Neural-network predictions for possibly hypothetical materials (not simulated directly).

formula	space group	functional	formation energy [eV per atom]
ordered TiVGe0.5Si0.5	P4mm, #99	ML-r²SCAN	-0.66
Tl2CdTe4	I-4, #82	ML-r2SCAN+rVV10	-0.25
Ca8AlInCu	C2/m, #12	ML-r²SCAN	-0.17
Sr13BSbPb3O19	P-1, #2	ML-r²SCAN	-2.64